- Al2GeAs in R-3m, (10-17) surface: ML-r²SCAN work function Φ 4.7 eV
- La₂N in P-3m1, (01-13) face: ML-r²SCAN+rVV10 work function Φ 2.7 eV
- Ir₅Nb₃ in P4/mmm, (103) face: ML-r²SCAN work function Φ 4.7 eV
- Ta₂Se in P-3m1, (01-13) face: ML-r²SCAN+rVV10 work function Φ 3.8 eV
- Y2Ru2Al in Cmce, (110) surface: ML-r²SCAN work function Φ 3.2 eV
- Sc3Al6In in Cmmm, (130) surface: ML-GGA-PBEsol work function Φ 4.0 eV
- V₂RuHg in P4/nmm, (001) face: ML-r²SCAN work function Φ 4.4 eV
- ScPd₂Sn in Pnma, (201) face: ML-r²SCAN work function Φ 4.1 eV